Estimated by a model fitted to DFT

{"formula": "cubic yttrium oxide", "sg": "Ia-3, cubic", "case": "Na–vacancy defect pair (Na(i)–V(O))", "xc": "surrogate DFT-HSE06", "binding energy (positive if they attract) (v_O(+2) + Na_i(+1) → v_O–Na_i(+3)) [eV]": -0.44}